Estimated by a model fitted to DFT

Within estimated HSE06 hybrid DFT, vanadium in an interstitial position paired with Cu in an interstitial position in zincblende InP (remark: shallow levels aren't counted) is found to have an ε(+2/+1) − Ev of 0.95 eV.

The interstitial Y atom with charge +3 in Ge (diamond-cubic) was studied in estimated r2SCAN, where its kinetic barrier to long-range diffusion equals 1.32 eV.

Vanadium migration by the interstitial mechanism in GaAs (space group F-43m) (zinc-blende, charge 0) was studied in ML-r²SCAN, where its migration barrier equals 1.11 eV.

The interstitial Ta atom in charge state +5 in YF3 (orthorhombic) was studied in ML-estimated r2SCAN, where its diffusion barrier equals 2.6 eV.

As on Si's site next to interstitial Cu in diamond cubic Si was studied in ML-HSE06 (remark: shallow levels aren't counted), where its ε(+2/+1) − E_V equals 0.57 eV.

A Zn interstitial beside an extra, interstitial Be atom in wurtzite ZnO (space group P63mc) was studied in ML-estimated HSE06, where its charge-conserving binding energy for Be_i(+2) + Zn_i(+2) → Be_i–Zn_i(+4) equals -1.63 eV.

Within ML-HSE06, substitutional N on the O site immediately neighbouring Fe occupying one Zr site in baddeleyite (ZrO2) (remark: shallow levels aren't counted) is found to have a E_C − ε(+1/-2) of 2.9 eV.

Within estimated HSE06, the +3 state of La(i) in YOF (rhombohedral) is found to have an energy barrier for diffusion (excluding formation) of 2.33 eV.